Rough figures, taken from calculations and perturbed at random.

Applied to C on Si's site next to Cl on C's site in 4H-SiC (P63mc) (remark: C_Si–Cl_C can rearrange into a lower defect), approximate r²SCAN gives the lowest total energy found for defects 3.61 Å apart minus that of the nearest pair in the +3 charge state as 1.99 eV.
Property: lowest total energy found for defects 3.73 Å apart minus that of the nearest pair in the -1 charge state; system: the beryllium-arsenic pair (Be<sub>Ga</sub>–As<sub>N</sub>) in wurtzite gallium mononitride (P6<sub>3</sub>mc) (remark: As_N–Be_Ga can rearrange into a lower defect); approximate r²SCAN value: about 0.54 eV.
The approximate r²SCAN number for the lowest total energy found for defects 3.23 Å apart minus that of the nearest pair in the 0 charge state of the nitrogen-indium pair (N<sub>O</sub>–In<sub>Zn</sub>) in wurtzite zinc monoxide is about 0.22 eV.
Result for the vacancy-chlorine pair (V<sub>O</sub>–Cl<sub>O</sub>) in α-aluminum(III) oxide (R-3c), approximate r²SCAN level, lowest total energy found for defects 3.96 Å apart minus that of the nearest pair in the +3 charge state: 0.29 eV.
Method: approximate r²SCAN; property: lowest total energy found for defects 4.81 Å apart minus that of the nearest pair in the 0 charge state; structure: P on Se's site next to Re on W's site in 2H-WSe2 (P63/mmc); value: about 0.4 eV.
Using approximate r²SCAN, we find that the lowest total energy found for defects 3.96 Å apart minus that of the nearest pair in the 0 charge state for the lanthanum-fluorine pair (La<sub>Zr</sub>–F<sub>O</sub>) in m-zirconium(IV) oxide is about 0.5 eV.
We report the approximate r²SCAN lowest total energy found for defects 5.87 Å apart minus that of the nearest pair in the -2 charge state for Si on In's site next to a vacancy of In in CuAu-I ordered InGaAs2 (P-4m2, an ordered alloy) as about 0.25 eV.
The lowest total energy found for defects 4.36 Å apart minus that of the nearest pair in the -3 charge state obtained with approximate r²SCAN for the indium-carbon pair (In<sub>Hf</sub>–C<sub>O</sub>) in monoclinic hafnium(IV) oxide (P2<sub>1</sub>/c) is about 0.20 eV.
For a system consisting of the fluorine-silver pair (F<sub>O</sub>–Ag<sub>Zn</sub>) in B4 zinc monoxide, the approximate r²SCAN lowest total energy found for defects 3.79 Å apart minus that of the nearest pair in the 0 charge state is 0.40 eV.
System: the antimony-indium pair (Sb<sub>Si</sub>–In<sub>Si</sub>) in diamond cubic elemental silicon; functional: approximate r²SCAN; lowest total energy found for defects 3.85 Å apart minus that of the nearest pair in the 0 charge state: about 0.63 eV.
For the magnesium-lithium pair (Mg<sub>Zn</sub>–Li<sub>Zn</sub>) in InGaZnO<sub>4</sub> (indium gallium zinc oxide) (P2/m, an ordered alloy), we find the approximate r²SCAN lowest total energy found for defects 4.61 Å apart minus that of the nearest pair in the -1 charge state to be 0.0 eV.
In this work, the lowest total energy found for defects 4.37 Å apart minus that of the nearest pair in the -2 charge state for the vacancy-germanium pair (V<sub>Al</sub>–Ge<sub>Al</sub>) in w-aluminium nitride at the approximate r²SCAN level is about 0.34 eV.
